Provenance: each value below was estimated by a machine-learned model emulating the named method, and none was calculated or measured. Some random noise has been added.

With exchange and correlation described by ML-estimated DFT (r2SCAN), the segregation energy (final minus initial energy as the dopant leaves the semiconductor interior for the best interface site) for substitutional Al on the Ge site at the interface of Ge(110) with an overlayer of La (fcc) (remark: an idealized interface) is about -0.7 eV.
For B at a site normally held by Ge located at the Ge(001)/ZrGe₂ boundary (remark: an idealized interface), the segregation energy (final minus initial energy as the dopant leaves the semiconductor interior for the best interface site) at the ML-estimated DFT (r2SCAN) level of theory is -0.5 eV.
For Sn substituting for Si at the Si(110) face beneath a layer of Cu (remark: an idealized interface), we find the ML-estimated DFT (r2SCAN) interface segregation energy to be -0.5 eV.
Density functional theory with ML-estimated hybrid DFT (HSE06) puts the binding energy of the complex for neutral pair from neutral constituents (energy released on pairing) for the (Cu_i–Si_O) defect complex in alpha-Al2O3 at 4.24 eV.
If ML-estimated r2SCAN+rVV10 is used for Ag(001) on tetragonal zirconia-structured ZrO₂(101) with C at 0.60 monolayer coverage where the two meet (remark: this method failed a lab check: a work of adhesion's change between two substrates), the resulting work of separation after relaxation is 0.68 J/m2.
For the $\mathrm{Te_{O}}$–$\mathrm{Sc_{i}}$ pair in quartz (silicon dioxide) (P3$_{2}$21), the pair binding energy (positive if bound) for neutral pair from neutral constituents expected from ML-estimated hybrid DFT (HSE06) is -0.2 eV.
The ML-estimated hybrid DFT (HSE06) value of the binding energy E_b (neutral pair from neutral constituents, positive if bound) for the Ru_Ga–Cu_i pair in 3C-GaP is 0.48 eV.
Modelling Ir(111)/PtCoO₂(011̄2) with an amount of F equivalent to 0.42 ML between film and substrate (remark: not checked against measurements) with ML-estimated DFT (r2SCAN), one finds that the interfacial work of separation is 0.11 J/m2.
With exchange and correlation described by ML-estimated hybrid DFT (HSE06), the pairing energy for neutral defects (energy cost of separating the pair) for the Ga-vacancy pair (Ga_Ca–V_Ca) in cubic calcium difluoride is about 6.48 eV.
We consider TiN(001) bonded to polar orthorhombic hafnia-structured ZrO₂(100) with a sheet density of 4.7e14 N atoms per cm² in between (remark: not checked against measurements), for which the ML-estimated DFT (r2SCAN) relaxed separation energy per unit area is 1.44 J/m2.
If ML-estimated hybrid DFT (HSE06) is used for the complex formed by a Fe interstitial and a vanadium interstitial in zinc-blende Si0.5Ge0.5 (F-43m, chemically ordered alloy), the resulting complex binding energy (isolated defects minus complex) for neutral defects is about 1.6 eV.
